These notes report only estimates from a machine-learned model of what the named methods would give, not calculations or measurements. Some random noise has been added.

For a system consisting of a pair of adjacent defects in rutile SnO2 comprising one S atom in an interstitial position and Y occupying one Sn site, the surrogate HSE06 neutral binding energy (referenced to the two isolated neutral defects, positive if pairing is favoured) is 1.2 eV.
The entry for one C atom in place of a host O atom and substitutional Te on the O site in adjacent positions in the rock-salt MgO lattice (remark: all defects neutral) records the surrogate HSE06 defect-pair binding energy as 1.19 eV.
Question: For the first-neighbour pair formed by a vacancy left by a missing Sc atom and Ge substituting for Sc in bixbyite Sc2O3, what is the neutral complex binding energy in surrogate HSE06? Answer: about 4.27 eV.
Q: What is the surrogate HSE06 neutral-state binding energy for the Ag interstitial directly beside a single Ta interstitial in zinc-blende GaP? A: about 0.4 eV.
Based on surrogate HSE06, the neutral-state binding energy for a pair of adjacent defects in GaP comprising the V_Ga defect and Mg substituting for Ga is estimated at 0.53 eV.
Based on surrogate HSE06, the neutral binding energy (referenced to the two isolated neutral defects, positive if pairing is favoured) for Co substituting for Ge with one S atom in place of a host O atom as its nearest neighbour in rutile GeO2 is estimated at 1.5 eV.
Applied to a vacant Ti site directly beside Cr at a site normally held by Ti in SrTiO3 (remark: all defects neutral), surrogate HSE06 gives the defect-pair binding energy as about 1.64 eV.
For an extra Pd atom between lattice sites and a single Hf atom replacing Ga in adjacent positions in the GaAs lattice, the pair binding energy (energy of the isolated neutral defects minus that of the neutral pair) at the surrogate HSE06 level of theory is 0.93 eV.
For a system consisting of the 1NN complex of an extra Ta atom between lattice sites with one Li atom in place of a host Al atom in Al2O3 (C2/m), the surrogate HSE06 binding energy (neutral pair relative to its separate neutral parts, positive if bound) is 10.2 eV.
The surrogate HSE06 functional places the defect-defect binding energy for a complex of the Ta interstitial and Se occupying one O site at nearest-neighbour separation in rhombohedral LaAlO3 (remark: all defects neutral) at 0.69 eV.
What does surrogate HSE06 give for the binding energy (separated minus paired, all defects neutral) of the Na_i defect in the first coordination shell of the Se_O substitutional defect in rutile GeO2? -0.6 eV.
Modelling a pair of adjacent defects in wurtzite AlN comprising the Sb-on-Al substitution and a single N interstitial with surrogate HSE06, one finds that the pair binding strength (energy by which the neutral pair lies below its separate neutral constituents) is about 3.7 eV.
Within surrogate HSE06, the defect binding energy (pair and separate parts all uncharged, positive means bound) for the nearest-neighbour pair of the Br-on-S substitution and a single Ta atom replacing W in monolayer WS2 comes to 2.6 eV.
System: interstitial Ru and Y at a site normally held by B side by side in bulk hexagonal BN; functional: surrogate HSE06; neutral-state binding energy: 2.12 eV.
When the Br_O substitutional defect immediately neighbouring an interstitial Cr atom in BeO is treated with surrogate HSE06, the defect binding energy (pair and separate parts all uncharged, positive means bound) is about -0.9 eV.
